Estimated by a model fitted to DFT

Crystal, Theory, Remark, Work of separation [J/m²]
I4/mmm CaO2(001) covered by Fd-3m Bi2Ru2O7(100), ML-predicted r2SCAN+rVV10, this method failed a lab check: work of separation, 1.4
NiAl(110)/LaInO3(001), ML-predicted r2SCAN+rVV10, this method failed a lab check: a work of adhesion's change between two substrates, 2
F-43m BN(110) on P42/mnm MgF2(100), ML-predicted r2SCAN+rVV10, -, 0.7
C2/m TiO(201) covered by Pm-3m SrTl(110), ML-predicted r2SCAN+rVV10, -, 1.6
Im-3m Na(111) covered by P63/mmc Hf3Al3C5(0001), ML-predicted r2SCAN+rVV10, -, 1.2
Pb(111)/BaF2(111), ML-predicted r2SCAN+rVV10, this method failed a lab check: a work of adhesion's change between two substrates, 0.3
Fm-3m ThN(100) covered by Fm-3m Ag(100), ML-predicted r2SCAN+rVV10, -, 1.8
Pca21 HfO2(100) on R-3c ScBO3(10-14), ML-predicted r2SCAN+rVV10, -, 1.1